crystal	symmetry	method	shear modulus [GPa]
Y$_{2}$CaMoO$_{6}$	P2$_{1}$/c	ML-r2SCAN	67
MgMnFeAg$_{2}$O$_{6}$	Cmc2$_{1}$	ML-r2SCAN	40.8
Zn$_{2}$O$_{3}$	C2/m	ML-r²SCAN+U	44.7
NaGdRe4O16·4H2O	P-4n2	ML-r2SCAN	13.0
AgZnF$_{6}$	P$\bar{1}$	ML-r2SCAN	20.7
SrCa$_{4}$Mg	P4/mmm	ML-r2SCAN	9.7
TmSc5	P-62m	ML-r2SCAN	35.9
Hf$_{2}$Cr$_{2}$GaFe$_{2}$Pd	F$\bar{4}$3m	ML-r2SCAN	62
ThGaSi	P6$_{3}$/mmc	ML-r2SCAN	58
Y$_{3}$Mg$_{3}$RhCuAl	Pm	ML-r2SCAN	25.8
Ba2Ca3Ti5N10	P4/nmm	ML-r2SCAN	56
ScMo2(BO3)3	P2/c	ML-r²SCAN+U	71
Sr$_{3}$SnO	Pm$\bar{3}$m	ML-r²SCAN+rVV10	42.3
MnPd$_{6}$Al	P4/mmm	ML-r2SCAN	50
Zr$_{3}$Rh$_{2}$Ga$_{4}$	P$\bar{6}$	ML-r2SCAN	63
Pb$_{8}$Y$_{7}$PoO$_{32}$	P1	ML-r2SCAN	59
Mg8Co3PdS12	P1	ML-r2SCAN	24.7
Y$_{21}$Mg$_{22}$Zn$_{5}$Ir$_{2}$Pd$_{7}$Ru$_{14}$	P$\bar{1}$	ML-r2SCAN	34.7
Ba$_{2}$ZrTa$_{2}$Al$_{6}$	C2/m	ML-r2SCAN	35.5
CaLu$_{2}$ZrSeS$_{5}$	Cm	ML-r²SCAN+rVV10	29.7
TmTaVGeO8	R3m	ML-r²SCAN+U	85
NpAm$_{2}$O$_{6}$	P4mm	ML-PBEsol	67
Zn$_{3}$Bi$_{6}$GeP$_{4}$Se$_{8}$	I$\bar{4}$	ML-r2SCAN	19.3
Al8GaSc23O48	P1	ML-r2SCAN	90